Machine-learning estimates, not calculations

quartz-type GeO2, 1NN complex of Mn occupying one Ge site with one Si atom in place of a host Ge atom | ML-estimated HSE06 | binding energy (positive if they attract) (between neutral defects): 0.11 eV
zinc-blende GaP (space group F-43m), nitrogen atom occupying a phosphorus site beside silver replacing a gallium atom | ML-predicted HSE06 | pair binding energy for a Fermi level at the conduction band's bottom: 0.49 eV
h-BN, Zr on the B sublattice paired with N substituting for B at nearest-neighbour distance | estimated HSE06 | binding energy when E_F lies at mid-gap: 1.23 eV
wurtzite GaN, nearest-neighbor pair of oxygen in place of one nitrogen atom and substitutional copper on the gallium sublattice | ML-predicted HSE06 | binding energy of the pair in charge state +1: 0.38 eV
2H-MoS2 (space group P63/mmc), P substituting for S adjacent to Y occupying one Mo site | ML-HSE06 | binding energy for P_S(-1) + Y_Mo(-1) + h⁺ → P_S–Y_Mo(-1): 0.18 eV
θ-Al2O3, F atom at an interstitial site next to interstitial N | ML-predicted HSE06 | complex binding energy, F_i(-1) + N_i(+1) → F_i–N_i(0): 1.6 eV
monoclinic HfO2, Na atom occupying a Hf site paired with a S atom occupying an O site | ML-HSE06 | binding energy (positive if they attract) (Na_Hf(-1) + S_O(+6) → Na_Hf–S_O(+5)): 5.03 eV
α-quartz SiO2, Fe in place of one Si atom paired with an extra, interstitial Cu atom | surrogate HSE06 | equilibrium binding energy at the conduction band's bottom: -0.22 eV